# Properties predicted by machine learning for possibly hypothetical materials (not first-principles results)

At the ML-r2SCAN meta-GGA level, Ca2Au5InB2 in #127 shows a lowest plasmon frequency of 11 eV. According to ML-r2SCAN meta-GGA, BaZnRu9 in #194 has a lowest plasmon frequency of 10 eV. According to ML-r2SCAN meta-GGA, Y12Hf2ZrC10N5 in #129 has a lowest plasmon frequency of 14 eV. At the ML-r2SCAN meta-GGA level, Mg4As3 in #220 shows a lowest plasmon frequency of 16 eV. At the ML-r2SCAN meta-GGA level, Cu4InS4 in #121 shows a lowest plasmon frequency of 1 eV. According to ML-r2SCAN meta-GGA, Sc8Ga16Ni7Rh in Pmm2 has a lowest plasmon frequency of 15 eV. At the ML-r2SCAN meta-GGA level, TaIn8TeW in Pmmn shows a lowest plasmon frequency of 13 eV. At the ML-r2SCAN+rVV10 level, InSn4Pt2Au2F in #63 shows a lowest plasmon frequency of 13 eV. According to ML-r2SCAN meta-GGA, TaHfTi6 in P4/mmm has a lowest plasmon frequency of 12 eV. According to ML-r2SCAN meta-GGA, SrOsZn in #129 has a lowest plasmon frequency of 11 eV. At the ML-r2SCAN meta-GGA level, Mg3ZnSn3 in #65 shows a lowest plasmon frequency of 13 eV. At the ML-r2SCAN meta-GGA level, ScHfZr2P4 in #10 shows a lowest plasmon frequency of 19 eV. According to ML-r2SCAN meta-GGA, Co4NiIr5 in #13 has a lowest plasmon frequency of 22 eV. At the ML-r2SCAN+rVV10 level, BaSnBi in #63 shows a lowest plasmon frequency of 11 eV. At the ML-r2SCAN meta-GGA level, SrCo3P in #8 shows a lowest plasmon frequency of 14 eV. At the ML-r2SCAN meta-GGA level, YPdAl2 in #225 shows a lowest plasmon frequency of 15 eV. At the ML-r2SCAN meta-GGA level, Ca2InTeO6 in #14 shows a lowest plasmon frequency of 1 eV. According to ML-r2SCAN+rVV10, Nb2NiSe6 in #12 has a lowest plasmon frequency of 20 eV. According to ML-r2SCAN meta-GGA, PaCu2Ga2 in #139 has a lowest plasmon frequency of 14 eV. At the ML-r2SCAN meta-GGA level, Co3SiB in #99 shows a lowest plasmon frequency of 21 eV. According to ML-r2SCAN+rVV10, Ca12La4NiPt3 in #160 has a lowest plasmon frequency of 10 eV. At the ML-r2SCAN meta-GGA level, La3CuZn in #12 shows a lowest plasmon frequency of 11 eV. According to ML-r2SCAN meta-GGA, Al2VZn in P-3m1 has a lowest plasmon frequency of 16 eV. At the ML-r2SCAN meta-GGA level, LiCaPd in P4/nmm shows a lowest plasmon frequency of 8 eV.